Estimates, from a fitted model

ML-estimated room-temperature thermal conductivity [W/(m K)]:
Mo3Sb5.81Te1.19 3.81
LiGa2NaSe4 2.17
Bi0.9La0.1IO [P4/nmm] 0.92
Ba3H12PbSe4O22 0.98
YEuYbLuSi4S14 1.54
Ga0.99Fe0.01PO4 3.92
K6Ag14P2S15 0.314
Cu0.88Ag0.1InS1.6Te0.4 1.88
Ir0.94Pd0.06Sb3 [Im-3] 10.2
MnAs4Se8 [P6_3/mmc] 1.50
TiCu3Se4 3.37
CsLi5Se3 1.92
HfRhSb 9.6
RuS1.88B0.02 17.5
RbAg2I3 0.164
K5Li2HoF10 1.25